Surrogate-model predictions

| Crystal | Method | Remark | Work of separation [J/m²] |
|---|---|---|---|
| Pm-3m TbMg(110) on P4/nmm InBi(001) | surrogate r2SCAN+rVV10 | - | 1.57 |
| tetragonal YSi$_2$(001)/tetragonal Cr$_5$B$_3$(001) interface | surrogate r2SCAN+rVV10 | - | 5.9 |
| P213 CoSi(111) on Pnma SrCO3(001) | surrogate r2SCAN+rVV10 | this method failed a lab check: work of separation | 0.66 |
| cubic MgAl$_2$O$_4$(100)/tetragonal LaCuOS(001) interface | surrogate r2SCAN+rVV10 | - | 1.81 |
| orthorhombic Ru$_2$Si(010)/orthorhombic Rb$_2$PtS$_2$(001) interface | surrogate r2SCAN+rVV10 | this method failed a lab check: work of separation | 0.57 |
| hexagonal AuSn(0001)/tetragonal NbPd$_3$(101) interface | surrogate r2SCAN+rVV10 | - | 3.45 |
| P-3m1 PtSe2(0001) on I41/amd MoB(001) | surrogate r2SCAN+rVV10 | - | 1.36 |
| tetragonal CuAu(110)/hexagonal InGaO$_3$(10$\bar{1}$0) interface | surrogate r2SCAN+rVV10 | this method failed a lab check: work of separation | 1.28 |
| trigonal IrGe$_4$(10$\bar{1}$0)/tetragonal PbTiO$_3$(100) interface | surrogate r2SCAN+rVV10 | this method failed a lab check: work of separation | 0.91 |
| cubic BaZrO$_3$(100)/hexagonal CdSe(10$\bar{1}$0) interface | surrogate r2SCAN+rVV10 | - | 0.63 |
| hexagonal LaGa$_2$(0001)/hexagonal Ta$_5$N$_6$(0001) interface | surrogate r2SCAN+rVV10 | - | 2.17 |
| cubic Nb$_3$Al$_2$C(110)/hexagonal Tc(0001) interface | surrogate r2SCAN+rVV10 | - | 4.35 |
| rock salt-structured VC(001) with an Y(0001) overlayer | surrogate r2SCAN+rVV10 | this method has passed no lab check, and failed one on pairs that react | 2.86 |
| hexagonal Nb$_3$S$_4$(10$\bar{1}$0)/rhombohedral CuInO$_2$(11$\bar{2}$0) interface | surrogate r2SCAN+rVV10 | this method failed a lab check: work of separation | 1.59 |
| rhombohedral B$_6$As(10$\bar{1}$1)/cubic TiPtSn(110) interface | surrogate r2SCAN+rVV10 | - | 2.55 |
| bcc W(111)/tetragonal Zr$_5$Te$_4$(100) interface | surrogate r2SCAN+rVV10 | - | 2.58 |